Neural-network predictions for materials that may not exist (not simulated directly)

ML-r2SCAN predicts that Tl2Ce2PaS6 (No. 58) has a B0 of 39 GPa.
ML-r2SCAN+rVV10 with HSE06 band edges gives R-3m RbLaO2 (10-14) with a Fm-3m LaN (100) overlayer a valence band offset ΔEv (positive if lower in RbLaO2) of 2.3 eV.
ML-r2SCAN+U predicts that Cu2CoSeO6 (No. 2) has a CBM effective mass of 4 mₑ.
ML-r2SCAN predicts that TiAl2Ru2(100) (No. 139) has a work function φ of 4.1 eV.